Surrogate-model predictions for real and hypothetical materials (not calculations).

crystal  symmetry  theory  result
orthorhombic Rh3Fe7NbZr5Hf6  Cmmm  ML-r²SCAN  plasma frequency 3.3 eV
rhombohedral CeRbS2  R-3m  ML-r2SCAN+rVV10  hole mass 46 m_e
F-43m GaP(100) on Pm-3m K3OI(100)  -  ML-r2SCAN+rVV10 with HSE06 band edges  valence offset (film less substrate) 1.0 eV
tetragonal Ag12Ni2Ga6Gd3  I-4  ML-r²SCAN  bulk modulus 98 GPa